These calculated values have been blurred a little, so none is exact

Within approximate HSE06, the Al_Y-N_O pair in bixbyite Y2O3 is found to have a stabilization energy of the pair in Al_Y(0) + N_O(+3) → Al_Y–N_O(+3) of 2.59 eV.

Within approximate HSE06, O on P's site next to Zn on Ga's site in zinc-blende GaP is found to have a complex binding energy, O_P(-1) + Zn_Ga(-1) → O_P–Zn_Ga(-2) of -0.24 eV.

Within approximate HSE06, the F_O-H_i pair in monoclinic HfO2 in P21/c is found to have a charge-neutral pair binding energy of 3.6 eV.

Within approximate HSE06, the Si-on-Ga substitution in the first coordination shell of C at a site normally held by Ga in hexagonal GaN is found to have a binding energy with pair and constituents neutral of 0.78 eV.

B on Si's site next to P on Si's site in zinc-blende SiGe in F-43m (an ordered alloy) was studied in approximate HSE06 (remark: B_Si–P_Si(0) can rearrange into a lower defect; B_Si(-1) can rearrange into a lower defect; P_Si(+1) can rearrange into a lower defect), where its neutral complex dissociation energy equals 1.92 eV.

An extra, interstitial oxygen atom beside an extra, interstitial carbon atom in silicon was studied in approximate HSE06, where its binding energy, neutral complex from neutral partners equals 1.64 eV.

A F atom at an interstitial site beside substitutional C on the O sublattice in low quartz (SiO2) was studied in approximate HSE06 (remark: C_O–F_i can rearrange into a lower defect; F_i can rearrange into a lower defect), where its binding energy (positive if they attract) (C_O(0) + F_i(-1) → C_O–F_i(-1)) equals 0.8 eV.

Within approximate HSE06, Al at a Zn site paired with an O vacancy in InGaZnO4 in P2/m (an ordered alloy) is found to have a neutral binding energy of -1.17 eV.

Within approximate HSE06, a nearest-neighbor pair of a Sc atom occupying an Al site and a C atom occupying a N site in wurtzite AlN is found to have a binding energy at E_F = the conduction band's bottom of -0.28 eV.

Within approximate HSE06, a nearest-neighbor pair of N substituting for O and C in place of one O atom in monoclinic ZrO2 (remark: the host may rearrange around C_O(+4); a level of C_O–N_O may be missing) is found to have a pair binding energy at total charge +3 of 2.85 eV.

The Mg-on-Si substitution directly beside the O_i defect in 4H-SiC was studied in approximate HSE06, where its binding energy (positive if they attract) (between neutral defects) equals 2.01 eV.

Within approximate HSE06, the nearest-neighbour pair of a single S atom replacing C and As occupying one C site in diamond (remark: As_C–S_C(+1) has rearranged away from the named sites; the host may rearrange around As_C–S_C(+1)) is found to have a binding energy (positive if they attract) (As_C(+1) + S_C(0) → As_C–S_C(+1)) of 0.91 eV.